# ML estimates for known or invented materials (not simulated directly)

interface of Ga0.0625Al0.9375As with Si on GaAs(110) by ML-HSE06 + spin-orbit coupling (remark: this method failed a lab check) => conduction band discontinuity ΔE_c (positive if higher in Si) -0.5 eV
interface of Ga0.0625Al0.9375N with In0.125Al0.8125Ga0.0625N on AlN(0001) by ML-HSE06 + spin-orbit coupling (remark: this method failed a lab check) => conduction band discontinuity ΔE_c (positive if higher in In0.125Al0.8125Ga0.0625N) -0.8 eV
interface of Al0.0625In0.9375As with Ga0.6875Al0.3125Sb on Al0.5625Ga0.4375Sb(110) by ML-HSE06 + spin-orbit coupling (remark: this method failed a lab check) => conduction band discontinuity ΔE_c (positive if higher in Al0.3125Ga0.6875Sb) 1.2 eV
In0.4375Al0.1875Ga0.375P/In0.125Ga0.875As0.75Sb0.25 on GaAs(001) by ML-HSE06 + spin-orbit coupling (remark: this method failed a lab check) => conduction band discontinuity ΔE_c (positive if higher in In0.125Ga0.875As0.75Sb0.25) -0.4 eV
Zn0.625Cd0.375Se/In0.6875Ga0.3125As0.5P0.5 on InP(001) by ML-HSE06 + spin-orbit coupling (remark: this method failed a lab check) => conduction band discontinuity ΔE_c (positive if higher in In0.6875Ga0.3125As0.5P0.5) -0.2 eV
InP/InAs0.3125P0.6875 on Zn0.375Cd0.625Se(001) by ML-HSE06 + spin-orbit coupling (remark: this method failed a lab check) => conduction band discontinuity ΔE_c (positive if higher in InAs0.3125P0.6875) -0.1 eV
interface of Al0.625In0.375As with In0.5Al0.3125Ga0.1875As on In0.625Al0.375As(001) by ML-HSE06 + spin-orbit coupling (remark: this method failed a lab check) => conduction band discontinuity ΔE_c (positive if higher in In0.5Al0.3125Ga0.1875As) -0.4 eV
interface of In0.6875Al0.3125As0.8125P0.1875 with In0.125Ga0.875As0.3125P0.6875 on InP(001) by ML-HSE06 + spin-orbit coupling (remark: this method failed a lab check) => conduction band discontinuity ΔE_c (positive if higher in In0.125Ga0.875As0.3125P0.6875) 0.1 eV
interface of Ge0.90625Si0.09375 with Al0.9375In0.0625P on Zn0.5625Mg0.4375Se(001) by ML-HSE06 + spin-orbit coupling (remark: this method failed a lab check) => conduction band discontinuity ΔE_c (positive if higher in In0.0625Al0.9375P) -0.2 eV
interface of MgSe with Al0.6875Ga0.3125As0.625Sb0.375 on GaAs(001) by ML-HSE06 + spin-orbit coupling (remark: this method failed a lab check) => conduction band discontinuity ΔE_c (positive if higher in Al0.6875Ga0.3125As0.625Sb0.375) 0.0 eV
In0.375Al0.625N/Mg0.1875Zn0.8125O on Cd0.25Zn0.75O(0001) by ML-HSE06 + spin-orbit coupling (remark: this method failed a lab check) => conduction band discontinuity ΔE_c (positive if higher in Mg0.1875Zn0.8125O) 0.2 eV
interface of AlAs0.1875P0.1875Sb0.625 with Ga0.625In0.375As on InP(110) by ML-HSE06 + spin-orbit coupling (remark: this method failed a lab check) => conduction band discontinuity ΔE_c (positive if higher in In0.375Ga0.625As) -0.8 eV
In0.8125Al0.1875As0.1875P0.8125/CdSe on InP(001) by ML-HSE06 + spin-orbit coupling (remark: this method failed a lab check) => conduction band discontinuity ΔE_c (positive if higher in CdSe) -0.5 eV
interface of ZnTe0.4375S0.5625 with MgTe0.25S0.75 on GaAs(001) by ML-HSE06 + spin-orbit coupling (remark: this method failed a lab check) => conduction band discontinuity ΔE_c (positive if higher in MgS0.75Te0.25) 0.1 eV
interface of Ga0.0625Al0.9375Sb with Al0.1875In0.8125Sb on In0.5625Ga0.4375Sb(001) by ML-HSE06 + spin-orbit coupling (remark: this method failed a lab check) => conduction band discontinuity ΔE_c (positive if higher in In0.8125Al0.1875Sb) -0.4 eV
interface of Cd0.8125Zn0.1875Se with InP on Zn0.25Cd0.75Se(001) by ML-HSE06 + spin-orbit coupling (remark: this method failed a lab check) => conduction band discontinuity ΔE_c (positive if higher in InP) 0.2 eV
interface of InP0.5As0.5 with CdTe0.25S0.75 on InP(110) by ML-HSE06 + spin-orbit coupling (remark: this method failed a lab check) => conduction band discontinuity ΔE_c (positive if higher in CdS0.75Te0.25) 0.0 eV
interface of In0.8125Al0.125Ga0.0625As with GaSb on InAs(001) by ML-HSE06 + spin-orbit coupling (remark: this method failed a lab check) => conduction band discontinuity ΔE_c (positive if higher in GaSb) 0.8 eV
interface of GaSb0.6875As0.3125 with AlSb on InAs(001) by ML-HSE06 + spin-orbit coupling (remark: this method failed a lab check) => conduction band discontinuity ΔE_c (positive if higher in AlSb) 0.7 eV
interface of Al0.375In0.625As with In0.0625Al0.4375Ga0.5As0.25Sb0.75 on InP(001) by ML-HSE06 + spin-orbit coupling (remark: this method failed a lab check) => conduction band discontinuity ΔE_c (positive if higher in In0.0625Al0.4375Ga0.5As0.25Sb0.75) 0.7 eV
interface of Al0.1875In0.8125P with AlAs on Si0.5Ge0.5(001) by ML-HSE06 + spin-orbit coupling (remark: this method failed a lab check) => conduction band discontinuity ΔE_c (positive if higher in AlAs) 0.0 eV
interface of Al0.75Ga0.25As0.625Sb0.375 with Al0.375In0.625As on GaAs(001) by ML-HSE06 + spin-orbit coupling (remark: this method failed a lab check) => conduction band discontinuity ΔE_c (positive if higher in In0.625Al0.375As) -0.3 eV
interface of Al0.75Ga0.25P0.625Sb0.375 with Mg0.0625Zn0.9375Te on In0.4375Ga0.5625As(110) by ML-HSE06 + spin-orbit coupling (remark: this method failed a lab check) => conduction band discontinuity ΔE_c (positive if higher in Zn0.9375Mg0.0625Te) 0.4 eV
interface of Ga0.875In0.125Sb with Al0.5Ga0.5As0.5625Sb0.4375 on In0.875Ga0.125As(001) by ML-HSE06 + spin-orbit coupling (remark: this method failed a lab check) => conduction band discontinuity ΔE_c (positive if higher in Al0.5Ga0.5As0.5625Sb0.4375) 0.1 eV
interface of AlSb0.6875As0.3125 with Ge on InP(001) by ML-HSE06 + spin-orbit coupling (remark: this method failed a lab check) => conduction band discontinuity ΔE_c (positive if higher in Ge) -0.6 eV
Hg0.0625Mg0.9375Se/Hg0.375Mg0.625S on GaP(001) by ML-HSE06 + spin-orbit coupling (remark: this method failed a lab check) => conduction band discontinuity ΔE_c (positive if higher in Hg0.375Mg0.625S) -0.6 eV
InAs0.3125P0.6875/In0.75Ga0.25As on InAs0.3125P0.6875(110) by ML-HSE06 + spin-orbit coupling (remark: this method failed a lab check) => conduction band discontinuity ΔE_c (positive if higher in In0.75Ga0.25As) -0.3 eV
interface of AlN with In0.0625Al0.375Ga0.5625N on AlN(10−10) by ML-HSE06 + spin-orbit coupling (remark: this method failed a lab check) => conduction band discontinuity ΔE_c (positive if higher in In0.0625Al0.375Ga0.5625N) -1.1 eV
interface of GaAs with GaSb on GaSb(001) by ML-HSE06 + spin-orbit coupling (remark: this method failed a lab check) => conduction band discontinuity ΔE_c (positive if higher in GaSb) 0.8 eV
interface of Al0.75In0.25N with In0.25Al0.6875Ga0.0625N on GaN(0001) by ML-HSE06 + spin-orbit coupling (remark: this method failed a lab check) => conduction band discontinuity ΔE_c (positive if higher in In0.25Al0.6875Ga0.0625N) 0.0 eV
interface of Hg0.4375Cd0.1875Mg0.375Te with Cd0.5Hg0.5Te on CdTe(001) by ML-HSE06 + spin-orbit coupling (remark: this method failed a lab check) => conduction band discontinuity ΔE_c (positive if higher in Hg0.5Cd0.5Te) -0.4 eV
interface of Al0.875Ga0.125As0.875Sb0.125 with Ga0.5625Al0.4375As on Zn0.5625Cd0.4375S(001) by ML-HSE06 + spin-orbit coupling (remark: this method failed a lab check) => conduction band discontinuity ΔE_c (positive if higher in Al0.4375Ga0.5625As) 0.3 eV